Estimates for ideal, clean interfaces

estimated r2SCAN+rVV10 predicts that the NiSb₂(010)/FePd(101) interface has a W_sep of 2.02 J/m^2.
estimated r2SCAN+rVV10 gives the TiO₂(101) (I4₁/amd)/trigonal La₂O₃(0001) interface a W_sep of 1.66 J/m^2.
estimated r2SCAN+rVV10 predicts that the Au(111)/Cr₂O₃(0001) interface (remark: this method failed a lab check: work of separation) has a W_sep of 1.08 J/m^2.
estimated r2SCAN+rVV10 predicts that the YbIn(100)/Cr₃C(001) interface has a W_sep of 3.39 J/m^2.
estimated r2SCAN+rVV10 predicts that P-421m BaS3(001) on Fm-3m KCl(100) has a W_sep of 0.17 J/m^2.
estimated r2SCAN+rVV10 predicts that the FeNi(001)/LaRu₂(100) interface has a W_sep of 3.68 J/m^2.
estimated r2SCAN+rVV10 gives Zr(0001) deposited on baddeleyite-type ZrO₂(111) (remark: this method failed a lab check: a work of adhesion's change between two substrates) a W_sep of 2.31 J/m^2.
estimated r2SCAN+rVV10 predicts that the Th(111)/hexagonal CdS(101̄0) interface (remark: this method failed a lab check: work of separation) has a W_sep of 1.5 J/m^2.
estimated r2SCAN+rVV10 predicts that the TiGe₂(111)/ErAs(100) interface has a W_sep of 1.08 J/m^2.
estimated r2SCAN+rVV10 gives the Cu₃TaS₄(100)/NaInS₂(101̄4) interface a W_sep of 0.8 J/m^2.
estimated r2SCAN+rVV10 gives the Ni₃Se₂(011̄2)/Mo₅Si₃(110) interface a W_sep of 2.7 J/m^2.
estimated r2SCAN+rVV10 predicts that Fm-3m TaC(100) on P-3m1 BaMg2As2(10-11) (remark: this method failed a lab check: work of separation) has a W_sep of 0.8 J/m^2.